Estimates for ideal, clean interfaces

crystal  functional  remark  result
CuAu(101) on V2O5(001) (shcherbinaite structure)  ML-estimated r²SCAN+rVV10  this method failed a lab check: a work of adhesion's change between two substrates  ideal work of separation (W_sep) 0.7 J m⁻²
MgCl₂ (0001) [P3̄m1] on top of KBr (110) [Fm3̄m]  ML-estimated r²SCAN+rVV10  -  separation work 0.2 J m⁻²
TcP₃ (100) [Pnma] on top of CuGaS₂ (103) [I4̄2d]  ML-estimated r²SCAN+rVV10  -  separation work 1.2 J m⁻²
AgBr (100) [Fm3̄m] on top of SrGa₄O₇ (110) [C2/c]  ML-estimated r²SCAN+rVV10  -  separation work 0.8 J m⁻²